Estimated by a model fitted to DFT

When S in place of one O atom beside Ca at an Al site in alpha-Al2O3 is calculated with ML-HSE06 (remark: shallow levels aren't counted), the E(+5/+4) − E_VBM is 0.35 eV.

When arsenic on the nitrogen site paired with gallium replacing an aluminum atom in wurtzite AlN (P63mc) is calculated with ML-predicted HSE06 (remark: shallow levels aren't counted), the energy of the +3/+2 transition above the valence band top is 0.48 eV.

We ran ML-estimated HSE06 on Ni on the Ti sublattice adjacent to Cu substituting for Ti in rutile TiO2 (P42/mnm) (remark: shallow levels aren't counted) and found that its (+1/0) level measured from the valence band maximum is 0.29 eV.

We ran ML-HSE06 on the Ga_Al-V_Al complex in zinc-blende AlAs (remark: shallow levels aren't counted) and found that its ε(+1/0) − E_V is 0.04 eV.